compound  space group  functional  electron effective mass [electron masses]
Si16H15BrI2OS2  No. 2  ML-r2SCAN+rVV10  2.0
C22H38N2O6S2  No. 2  ML-r2SCAN+rVV10  7
C9H10Br2N2O3  No. 2  ML-r2SCAN+rVV10  6
Ag2BeGeTe4  I-4  ML-HSE06 with spin-orbit coupling where it matters, over all directions  0.27
MgRb2GeCl6  No. 225  ML-r2SCAN+U+rVV10  0.5
AlV3O9  C2/c  ML-HSE06 with spin-orbit coupling where it matters, over all directions  3
cesium potassium tin fluoride (CsK2SnF5)  No. 127  ML-r2SCAN  1.0
Ra14Po7B4H24  No. 162  ML-r2SCAN+rVV10  0.6